However they are worded, all statements below give machine-learned estimates of the named method's results, not calculations or measurements. Some random noise has been added.

Note on the bismuth–carbon complex (Bi(Ge)–C(i)) in zinc-blende SiGe (alloy with ordered site occupancy): complex binding energy (neutral pair from neutral constituents, positive = bound) with ML-hybrid DFT (HSE06) is about 1.1 eV.
Applied to a chromium–sodium defect pair (Cr_Ge–Na_Ge) in diamond-cubic germanium (Fd-3m), ML-hybrid DFT (HSE06) gives the E_b (positive = bound) for neutral defects as 1.2 eV.
For the binding energy of the complex for neutral defects (energy released on pairing) of the Be_Si–Ge_Si complex in Si, ML-hybrid DFT (HSE06) yields 0.49 eV.
The stepwise interstitial binding energy that ML-hybrid DFT (HSE06) assigns to a cluster of one P substituted next to a vacancy in diamond cubic Si (Fd-3m) with S at an interstitial site attached (remark: all defects neutral) is 5.25 eV.
According to ML-hybrid DFT (HSE06), the pair binding energy (positive if bound) for neutral defects for a W_Ge-Feᵢ pair in zinc-blende Si₀.₅Ge₀.₅ (No. 216, alloy with ordered site occupancy) equals 1.8 eV.
At the ML-hybrid DFT (HSE06) level, the binding energy (positive if they attract) (between neutral defects) for a complex of a vanadium substitutional on Si and a Zr substitutional on Ge in zincblende SiGe (F-43m, cubic, an ordered alloy) is 2.0 eV.
Result for Cl on Si's site next to Sc on Si's site in diamond cubic Si (Fd-3m), ML-hybrid DFT (HSE06) level, E_bind (neutral pair from neutral constituents, energy cost of separating the pair): about 3.3 eV.
When Fe at an interstitial site neighboring a substitutional Y atom in germanium (Ge) is treated with ML-hybrid DFT (HSE06), the binding energy (positive if they attract) (between neutral defects) is 1.8 eV.
Note on Fe on Si's site next to H on Si's site in diamond cubic Si (Fd-3m): complex binding energy (positive if bound) for neutral pair from neutral constituents with ML-hybrid DFT (HSE06) is 1.8 eV.
Within ML-hybrid DFT (HSE06), the binding energy (positive if they attract) (between neutral defects) for a sodium–platinum defect pair (Na(Ge)–Pt(i)) in zincblende Si0.5Ge0.5 (F-43m, ordered alloy structure) comes to 3.29 eV.
In ML-hybrid DFT (HSE06), the complex binding energy (energy cost of separating the pair) for neutral defects associated with the complex formed by an interstitial iron atom and an interstitial hydrogen atom (Feᵢ–Hᵢ) in α-germanium is 2.13 eV.
When a vacancy decorated with one In and three Al on adjacent substitutional sites in α-Ge is treated with ML-hybrid DFT (HSE06), the total binding energy (fully separated minus clustered, neutral charge states throughout) is 2.9 eV.
The ML-hybrid DFT (HSE06) prediction for the binding energy (positive means attraction) for neutral pair from neutral constituents of the complex formed by a substitutional P impurity and a substitutional Sr impurity in diamond cubic Si is about 2.4 eV.
Based on ML-hybrid DFT (HSE06), the association energy (positive means attraction) for neutral pair from neutral constituents for the Cu-Nb pair (Cu_Ge–Nb_Si) in zinc-blende SiGe (ordered alloy structure) is estimated at 2.1 eV.
For an interstitial Nb atom bound to a single TeV defect in diamond cubic Si (Fd-3m) (remark: all defects neutral), the ML-hybrid DFT (HSE06) interstitial trapping energy is 3.00 eV.
Question: For the Ag_i defect bound to the dopant-decorated vacancy PV in α-germanium, what is the sequential binding energy (energy with which the preformed neutral cluster holds one further neutral interstitial) in ML-hybrid DFT (HSE06)? Answer: 4.1 eV.
[ML-hybrid DFT (HSE06)] The complex binding energy (neutral pair from neutral constituents, isolated defects minus complex) for the complex formed by substitutional rhenium and a silver interstitial defect in diamond cubic elemental silicon is 2.6 eV.
